A fitted model's guesses for materials that may not exist (not simulated directly):

With an ML model of the study of adsorption in HSE06 (starting from r2SCAN+rVV10's structures), we obtain for the (101) surface of Nd5O2N5 in C2/m an E_ad of S using HSE06 of -1.75 eV.
With ML-RPBE, we obtain for the (10-17) surface of Sc3Rh4Sb in R-3m a RPBE adsorption energy of S of -2.25 eV.
Calculations on the (100) surface of ScAl7 in Fm-3m with ML-RPBE yield a RPBE adsorption energy of O of -1.73 eV.
Calculations on the (112) surface of Mg2SeS in P-4m2 with ML-RPBE yield a RPBE adsorption energy of N of 2.01 eV.
With ML-r2SCAN, we obtain for the (11-23) surface of HfNi10As4 in P-6m2 an energy of hydrogen adsorption with the regularized-restored SCAN (r²SCAN) functional of -0.91 eV.
With an ML model of the study of adsorption in HSE06+D4 (starting from r2SCAN's structures), we obtain for the (10-10) surface of Co4SiC3 in P6_3/mmc a ΔE_ads(CO) at the HSE06-D4 level of -1.71 eV.
With ML-RPBE, we obtain for the (30-1) surface of Ce2SbTeO8 in C2 an OH adsorption energy using the revised PBE functional of Hammer, Hansen and Nørskov of 0.68 eV.
With ML-r2SCAN, we obtain for the (100) surface of Ta18Nb15Ga3Co in P4/mmm an energy of hydrogen adsorption with the regularized-restored SCAN (r²SCAN) functional of -1.12 eV.
Calculations on the (110) surface of Ba3ZrMo2O9 in C2 with an ML model of the study of adsorption in HSE06+D4 (starting from r2SCAN's structures) yield a ΔE_ads(CO) at the HSE06-D4 level of -1.39 eV.
With an ML model of the study of adsorption in HSE06 (starting from r2SCAN's structures), we obtain for the (111) surface of Ni8RhTe8 in Fm-3m an E_ad of S using HSE06 of -0.18 eV.
Calculations on the (132) surface of AgCrGeSe3 in Cmcm with ML-RPBE yield a RPBE adsorption energy of H of 0.36 eV.
Calculations on the (041) surface of YCuAg2 in Cmcm with an ML model of the study of adsorption in HSE06 (starting from r2SCAN's structures) yield an E_ad of O using HSE06 of -1.77 eV.
With an ML model of the study of adsorption in HSE06+D4 (starting from r2SCAN's structures), we obtain for the (10-10) surface of CaLaCd2Cu2Pd2 in P-6m2 a ΔE_ads(OH) at the HSE06-D4 level of -1.86 eV.
Calculations on the (112) surface of Y2TiN in Immm with ML-RPBE yield a RPBE adsorption energy of N of -2.92 eV.
With ML-RPBE, we obtain for the (001) surface of Nd2Ir2Ga in Immm a RPBE adsorption energy of H of -0.32 eV.
Calculations on the (51-1) surface of Ba8Bi2Sb in C2/m with an ML model of the study of adsorption in HSE06+D4 (starting from r2SCAN's structures) yield an energy change on sulfur adsorption using the HSE06 hybrid functional with Grimme's D4 dispersion of -3.28 eV.
With an ML model of the study of adsorption in HSE06 (starting from r2SCAN's structures), we obtain for the (100) surface of Li2CoC8N4 in P2/m an E_ad of H using HSE06 of -0.30 eV.
Calculations on the (041) surface of Sc3RuAg2 in Cmmm with ML-RPBE yield a RPBE adsorption energy of N of -1.60 eV.
Calculations on the (110) surface of Sn2IrAl in Fm-3m with ML-r2SCAN yield an energy of hydrogen adsorption with the regularized-restored SCAN (r²SCAN) functional of -0.27 eV.
Calculations on the (11-20) surface of scandium chromite in P6_3cm with an ML model of the study of adsorption in HSE06+D4 (starting from r2SCAN's structures) yield an energy change on oxygen adsorption using the HSE06 hybrid functional with Grimme's D4 dispersion of 1.31 eV.
With ML-RPBE, we obtain for the (100) surface of Sr2Ti3Nb4O18 in P21/c a RPBE adsorption energy of H of 0.32 eV.
With ML-RPBE, we obtain for the (101) surface of SrPtSe2 in P4/nmm a CO adsorption energy using the revised PBE functional of Hammer, Hansen and Nørskov of -0.87 eV.
Calculations on the (01-12) surface of Cr3AuBi8 in R-3 with ML-RPBE yield a CO adsorption energy using the revised PBE functional of Hammer, Hansen and Nørskov of -0.79 eV.
With an ML model of the study of adsorption in HSE06+D4 (starting from r2SCAN's structures), we obtain for the (110) surface of LiFeIr2 in P4/mmm a ΔE_ads(H2O) at the HSE06-D4 level of -0.89 eV.
Calculations on the (0001) surface of ordered Ba0.5Ca0.5Pd4B in P6/mmm with ML-BEEF-vdW, on RPBE's structures yield an energy of adsorption E_ad of oxygen at the BEEF-vdW level of -0.01 eV.
With an ML model of the study of adsorption in HSE06 (starting from r2SCAN's structures), we obtain for the (001) surface of LiPb14Ge4TcO20 in P2_1/m a ΔE_ads(CO) at the HSE06 level of -0.28 eV.
With an ML model of the study of adsorption in HSE06+D4 (starting from r2SCAN's structures), we obtain for the (111) surface of Hf3ZrSc3N7 in Pmmm an energy change on hydrogen adsorption using the HSE06 hybrid functional with Grimme's D4 dispersion of -0.59 eV.
With an ML model of the study of adsorption in HSE06 (starting from r2SCAN's structures), we obtain for the (001) surface of Pt3Ag2Ga4 in C2/m an E_ad of Cl using HSE06 of -0.71 eV.
With ML-RPBE, we obtain for the (110) surface of Ca3In4Co9Si8 in I41/acd a RPBE adsorption energy of H of -0.55 eV.
Calculations on the (130) surface of Zr3SiN in Cmcm with ML-RPBE yield a RPBE adsorption energy of H of -1.35 eV.
With an ML model of the study of adsorption in HSE06+D4 (starting from r2SCAN's structures), we obtain for the (210) surface of platinum diselenide in Pnma an energy change on fluorine adsorption using the HSE06 hybrid functional with Grimme's D4 dispersion of 0.56 eV.
With ML-RPBE, we obtain for the (130) surface of KNdMnS3 in Cmcm a RPBE adsorption energy of H of 0.99 eV.